Estimates for ideal, clean interfaces

Formula & Theory & Remark & Result \\
\hline
trigonal TiTe2(0001)/hexagonal MgMoN2(0001) junction & ML-estimated r²SCAN+rVV10 & this method failed a lab check: work of separation & work of separation (WoS) 1.35 J/m² \\
orthorhombic Cu2GeTe3(101)/orthorhombic Zr2Se(010) junction & ML-estimated r²SCAN+rVV10 & - & work of separation (WoS) 2.06 J/m² \\
hexagonal Cr2AlC(10-10)/monoclinic TiO(20-1) junction & ML-estimated r²SCAN+rVV10 & - & work of separation (WoS) 1.74 J/m² \\
cubic Fe(110)/orthorhombic Ca3SiO(001) junction & ML-estimated r²SCAN+rVV10 & this method failed a lab check: work of separation & work of separation (WoS) 1.36 J/m² \\
TiN(001) bonded to BaSO4(100) (baryte structure) & ML-estimated r²SCAN+rVV10 & this method failed a lab check: a work of adhesion's change between two substrates & interfacial cleavage energy 0.85 J/m² \\
orthorhombic Ir2Si(001)/cubic Th(100) junction & ML-estimated r²SCAN+rVV10 & - & work of separation (WoS) 4.29 J/m² \\
tetragonal IrO2(100)/cubic ZrN(100) junction & ML-estimated r²SCAN+rVV10 & - & work of separation (WoS) 3.86 J/m² \\
Pnma PdSi(101) on Im-3m Fe(100) & ML-estimated r²SCAN+rVV10 & - & work of separation (WoS) 3.43 J/m² \\